About these data: all values are estimated by a machine-learned model of the named method and are neither calculated nor measured. Some random noise has been added.

For the Tl(0001)/TaN-terminated ε-TaN-structured TaN(112̄1) interface after the addition of 8.6 atoms/nm² of N (remark: this method has passed no lab check, and failed one on pairs that react), the film-substrate work of separation (including relaxation, with the impurity remaining on the surface where it is more stable) expected from estimated r2SCAN+rVV10 is 0.88 J/m².
In estimated r2SCAN+rVV10, the work of separation associated with NbB(111) covered first with a sheet density of 9.7e14 Cl atoms per cm² and then with Tl(0001) (remark: this method has passed no lab check, and failed one on pairs that react) is about 0.73 J/m².
In this work, the relaxed interfacial work of separation for an interface holding 9.5e14 atoms/cm² of B between Mo(110) and LaOCl(001) (remark: this method failed a lab check: a work of adhesion's change between two substrates) at the estimated r2SCAN+rVV10 level is 0.4 J/m².
In this work, the film-substrate work of separation (including relaxation, with the impurity remaining on the surface where it is more stable) for Tl(0001) on V-terminated VB₂(0001) with N at a coverage of 0.86 ML where the two meet (remark: this method has passed no lab check, and failed one on pairs that react) at the estimated r2SCAN+rVV10 level is about 1.18 J/m².
Estimated r²SCAN puts the relaxed work of separation (impurity left on the energetically preferred surface) for the Ta(110)/TiN(110) boundary decorated with 0.36 ML of O (remark: not checked against measurements) at 3.04 J/m².
The estimated r²SCAN functional places the relaxed work of adhesion for HfC(001) covered first with a sheet density of 5.6e14 S atoms per cm² and then with Ti(0001) (remark: not checked against measurements) at 1.26 J/m².
Note on the TiN(001)/N-terminated Ta₂N(1̄21̄1) interface after the addition of Mn impurities at 3.9e14 cm⁻² (remark: this method has passed no lab check, and failed one on pairs that react): work of separation (relaxed, with the impurity staying on whichever surface gives the lower energy) with estimated r2SCAN+rVV10 is 2.4 J/m².
The estimated r2SCAN+rVV10 value of the work of adhesion (energy per area to part the interface into relaxed surfaces, leaving the impurity where the energy is lower) for Zn(0001) bonded to β-gallia-structured Ga₂O₃(100) with C at a coverage of 3/4 ML in between (remark: this method failed a lab check: a work of adhesion's change between two substrates) is 0.4 J/m².
According to estimated r²SCAN, the relaxed interfacial work of separation for the interface between Re(0001) and Pb-terminated PbTiO₃(100) containing 11.5 atoms of Cr per square nanometre (remark: not checked against measurements) equals 2.2 J/m².
For Co(0001) on ScPO₄(100) with O at 7.9 atoms per nm² where the two meet (remark: this method failed a lab check: a work of adhesion's change between two substrates), the relaxed interfacial work of separation at the estimated r2SCAN+rVV10 level of theory is about 0.3 J/m².
Evaluating the work of separation (relaxed, with the impurity staying on whichever surface gives the lower energy) for Cu(111)/AlF₃(011̄2) with S at a dose of 4.2e14 cm^-2 between film and substrate (remark: not checked against measurements) with estimated r²SCAN gives 0.5 J/m².
